Machine-learning estimates, not calculations

compound & theory & work of separation [J/m²] \\
\hline
tetragonal AgGaSe$_2$(101)/2H-AgAlO$_2$(10-10) & ML-predicted r²SCAN+rVV10 & 0.75 \\
orthorhombic CoGe$_2$(201)/orthorhombic Cu$_3$Ge(001) & ML-predicted r²SCAN+rVV10 & 2.01 \\
hexagonal WC(10-11)/monoclinic Pt$_3$Si(11-1) & ML-predicted r²SCAN+rVV10 & 4.3 \\
rhombohedral BaTiO$_3$(11-20)/orthorhombic CaZrO$_3$(010) & ML-predicted r²SCAN+rVV10 & 1.44 \\